GaP/In₀.₅₆₂₅Al₀.₀₆₂₅Ga₀.₃₇₅As heterojunction, (001) orientation, at the in-plane lattice constant of GaAs by ML-HSE06 with spin–orbit coupling (remark: this method failed a lab check) -> hole barrier from the first layer into the second -0.45 eV
Ba4Ge6IrO16 (P-4), N on O's site, in the growth that favours it most by ML-r2SCAN with HSE06 band edges (remark: further charges may be stable) -> formation energy with Fermi level in mid gap 1.93 eV
Sn₃Ag₂TlMg₆P₈ (Cm) by ML-PBEsol -> resistivity at 300 K 84 μΩ cm
(311̄)-oriented SnHf₂O₆ surface (P2₁/c) by ML-r2SCAN+U -> ionization potential 7.04 eV